Values estimated by a neural network for materials that may not exist.

Compound  Symmetry  Functional  Electron-phonon resistivity at 300 K [μΩ cm]
Mg₃Ba₂  P4/mbm  ML-PBEsol with spin–orbit coupling  79